{"formula": "Tb2V4InBiO16", "sg": "P1", "case": "temperature: 300", "xc": "ML-r2SCAN", "Tr(κL)/3 of the isotopically pure material at 300 K (BTE, r2SCAN functional) [W/m-K]": 1.68}
{"formula": "BiMnAsO₆", "sg": "C2/c, no. 15", "case": "at 300 K", "xc": "ML-r²SCAN+U", "κL (isotopically pure) [W/m-K]": 5.7}
{"formula": "SnCdTl₂O₄", "sg": "I-42m, no. 121", "xc": "ML-r²SCAN+rVV10", "Tr(κL)/3 of the isotopically pure material at 300 K (BTE, r2SCAN functional) [W/m-K]": 0.97}
{"formula": "DyPtSb", "sg": "F-43m", "case": "at 300 K", "xc": "ML-r2SCAN", "κL (isotopically pure) [W/m-K]": 5.4}
{"formula": "BiMg₂Al₂Sb", "sg": "I-42d, no. 122", "case": "at 300 K", "xc": "ML-r2SCAN", "κL (isotopically pure) [W/m-K]": 5.0}
{"formula": "CuCa₂O₂F₂", "sg": "I4/mmm, no. 139", "case": "at 300 K", "xc": "ML-r2SCAN", "κL (isotopically pure) [W/m-K]": 6.7}
{"formula": "SrMo₂O₁₂P₂", "sg": "P2₁/c, no. 14", "case": "at 300 K", "xc": "ML-r2SCAN", "κL (isotopically pure) [W/m-K]": 1.52}
{"formula": "InKOS", "sg": "I2₁2₁2₁, no. 24", "case": "at 300 K", "xc": "ML-r2SCAN", "κL (isotopically pure) [W/m-K]": 1.52}
{"formula": "SnCa₂ON₂", "sg": "P-3m1, no. 164", "case": "at 300 K", "xc": "ML-r²SCAN+rVV10", "κL (isotopically pure) [W/m-K]": 12.8}
{"formula": "MgSc₂Se₄", "sg": "Pm, no. 6", "case": "at 300 K", "xc": "ML-r²SCAN+rVV10", "κL (isotopically pure) [W/m-K]": 4.4}
{"formula": "Zn₃YbP₉Br₈", "sg": "I-42d, no. 122", "case": "at 300 K", "xc": "ML-r2SCAN", "κL (isotopically pure) [W/m-K]": 0.45}
{"formula": "SbAsOSeS", "sg": "P21", "case": "at 300 K", "xc": "ML-r2SCAN", "κL (isotopically pure) [W/m-K]": 1.21}